Surrogate-model predictions

{"compound": "theta-Al2O3", "space_group": "C2/m, monoclinic", "system": "vacancy–Ge complex (V_Al–Ge_Al)", "method": "ML-estimated HSE06 hybrid DFT", "E_bind (positive = bound) for Ge_Al⁺ + V_Al⁰ ⇌ (Ge_Al–V_Al)⁺ [eV]": -0.01}
{"compound": "HfO2", "space_group": "Pca21", "system": "Sr on Hf's site next to interstitial Cr", "method": "estimated HSE06 hybrid DFT", "remark": "shallow levels aren't counted", "charge-state transition level (3-/2-) referenced to the VBM [eV]": 5.29}